Crystal	Symmetry	Theory	Result
rhombohedral BiSb3(BO3)4	R32	ML-r2SCAN	ε_ion 12
Sr3Zn2Ge4	C2/m	ML-r2SCAN	elastic modulus c13 24 GPa
tetragonal AgZnSn	I4/mmm	ML-r2SCAN	elastic modulus c33 106 GPa
CaGe2P2	R-3m	ML-r2SCAN+rVV10	lattice vibrational free energy at 298 K -10 meV per atom